Surrogate-model predictions

compound & functional & remark & work of separation [J/m²] \\
\hline
ZrGe2(010) (Cmcm)/TmOI(001) (P4/nmm) stack & estimated r2SCAN+rVV10 & this method failed a lab check: work of separation & 0.87 \\
ScB12(110) (Fm-3m)/Ag(110) (Fm-3m) stack & estimated r2SCAN+rVV10 & - & 2.46 \\
Pm-3n Mo3Ge(100) on I41/amd MoB(001) & estimated r2SCAN+rVV10 & - & 4.13 \\
Pb(111) in contact with Si-ended A15-structured Mo3Si(110) & estimated r2SCAN+rVV10 & this method has passed no lab check, and failed one on pairs that react & 1.28 \\
Ga(010) in contact with molybdenum disilicide-structured MoSi2(001) & estimated r2SCAN+rVV10 & this method has passed no lab check, and failed one on pairs that react & 2.15 \\
LaRh(010) (Cmcm)/V3Si(110) (Pm-3n) stack & estimated r2SCAN+rVV10 & - & 2.62 \\
Pt6Si5(001) (P21/m)/CaI2(0001) (P-3m1) stack & estimated r2SCAN+rVV10 & this method failed a lab check: work of separation & 0.27 \\
4H SiC(11-20)/CaMoO4(001) (I41/a) stack & estimated r2SCAN+rVV10 & - & 2.31 \\
CuAu(101) on Sc2O3(110) (bixbyite structure) & estimated r2SCAN+rVV10 & this method failed a lab check: a work of adhesion's change between two substrates & 0.97 \\
Ru(10-10) (P63/mmc)/RuO2(101) (P42/mnm) stack & estimated r2SCAN+rVV10 & - & 3.55 \\
Nb(110) (Im-3m)/HfMo2(111) (Fd-3m) stack & estimated r2SCAN+rVV10 & - & 5.36 \\
V3Ge(110) (Pm-3n)/LaRh2(111) (Fd-3m) stack & estimated r2SCAN+rVV10 & - & 3.73 \\
Im-3m W(110) on R-3 CaPdF6(01-12) & estimated r2SCAN+rVV10 & this method failed a lab check: work of separation & 3.6 \\
I4/mcm Fe2B(001) on Fd-3m Gd2Ti2O7(100) & estimated r2SCAN+rVV10 & this method failed a lab check: work of separation & 1.72 \\
OsAs2(010) (Pnnm)/ThSiO4(110) (I41/amd) stack & estimated r2SCAN+rVV10 & - & 1.34 \\
ZnS(110) (F-43m)/BaSb2O6(10-11) (P-31m) stack & estimated r2SCAN+rVV10 & - & 0.76 \\
Gd2BiO2(101) (I4/mmm)/AlAs(111)B (F-43m) stack & estimated r2SCAN+rVV10 & this method failed a lab check: work of separation & 1.52 \\
ScN(100) (Fm-3m)/ZnSiN2(010) (Pna21) stack & estimated r2SCAN+rVV10 & - & 1.37 \\
MnTe(10-10) (P63/mmc)/TiO2(110) (P42/mnm) stack & estimated r2SCAN+rVV10 & - & 0.75 \\
MoO3(100) (Pnma)/SrNb6O16(010) (Amm2) stack & estimated r2SCAN+rVV10 & - & 0.47 \\
Ti(0001) in contact with thortveitite-structured Sc2Si2O7(110) & estimated r2SCAN+rVV10 & this method failed a lab check: a work of adhesion's change between two substrates & 1.86 \\
ThRh3(111) (Pm-3m)/SrCO3(001) (Pnma) stack & estimated r2SCAN+rVV10 & this method failed a lab check: work of separation & 1.11 \\
ZnTe(100) (F-43m)/NaCl(100) (Fm-3m) stack & estimated r2SCAN+rVV10 & - & 0.23 \\
Ta2N(0001) (P-31m)/V2GaC(0001) (P63/mmc) stack & estimated r2SCAN+rVV10 & - & 6.64 \\